Rough figures, taken from calculations and perturbed at random

According to approximate HSE06, a pair made of a Nb-for-Hf substitution and a Zr-for-Hf substitution (Nb_Hf–Zr_Hf) in monoclinic hafnium oxide has an association energy (positive if bound) for Fermi level at the host's own trapped hole's level of -0.05 eV.
According to approximate HSE06, interstitial Ru diffusion in lithium tantalate (LiTaO₃) [R3c, rhombohedral] (rhombohedral, q = +4, unpaired electrons: 2) (remark: In r2SCAN the search met a form with two or more host atoms on other elements' sites, 1.9 eV under the path's top) has a barrier to long-range migration in three dimensions of 3.02 eV.
At the approximate HSE06 level, a pair made of a Ti-for-In substitution and H in an interstitial position (Ti_In–Hᵢ) in bixbyite indium oxide [Ia3̄, cubic] shows an association energy (positive if bound) for neutral pair from neutral constituents of 0.11 eV.
At the approximate r2SCAN level, interstitial C diffusion in platinum (Pt) [Fm3̄m, cubic] (fcc) shows a barrier to long-range migration in three dimensions of 1.04 eV.
At the approximate HSE06 level, a pair made of a Ca-for-Y substitution and a F-for-O substitution (Ca_Y–F_O) in cubic yttrium oxide [Ia3̄, cubic] (remark: a level of Ca_Y–F_O(-1) may be missing) shows a (-1/0) charge transition level above the VBM of 6.08 eV.
According to approximate HSE06, a pair made of a C-for-N substitution and a Sc-for-Al substitution (C_N–Sc_Al) in wurtzite aluminum nitride has an association energy (positive if bound) for C_N′ + Sc_Al× -> (C_N–Sc_Al)′ of 0.13 eV.
According to approximate HSE06, a pair made of a vacancy on the O sublattice and a vacancy on the Zr sublattice (V_O–V_Zr) in HZO (HfZrO₄) [Pc, monoclinic] (modeled as an ordered alloy) (remark: v_Zr can rearrange into a lower defect) has an association energy (positive if bound) for V_O× + V_Zr′′′′ -> (V_O–V_Zr)′′′′ of 0.45 eV.
At the approximate HSE06 level, a pair made of an Al-for-Ga substitution and a Be-for-Ga substitution (Al_Ga–Be_Ga) in beta-gallium oxide [C2/m, monoclinic] shows an association energy (positive if bound) for Fermi level at the host's own trapped hole's level of 0.02 eV.
According to approximate HSE06, a pair made of a Mg-for-Si substitution and a N-for-C substitution (Mg_Si–N_C) in 4H-silicon carbide has an association energy (positive if bound) for Mg_Si′′ + N_C• -> (Mg_Si–N_C)′ of 1.86 eV.
According to approximate HSE06, a pair made of a Si-for-In substitution and a Sn-for-In substitution (Si_In–Sn_In) in CuAu-type As₂GaIn (modeled as an ordered alloy) has an association energy (positive if bound) for neutral pair from neutral constituents of -0.01 eV.
At the approximate HSE06 level, a pair made of a N-for-O substitution and Cu in an interstitial position (N_O–Cuᵢ) in alpha-alumina [R3̄c, rhombohedral] shows an association energy (positive if bound) for EF = Ev + Eg/2 of 1.25 eV.
According to approximate HSE06, a pair made of F in an interstitial position and F in an interstitial position (Fᵢ–Fᵢ) in IGZO (InGaZnO₄) [P2/m, monoclinic] (modeled as an ordered alloy) (remark: F_i can rearrange into a lower defect) has an association energy (positive if bound) for Fᵢ′ + Fᵢ′ -> (Fᵢ–Fᵢ)′′ of 0.35 eV.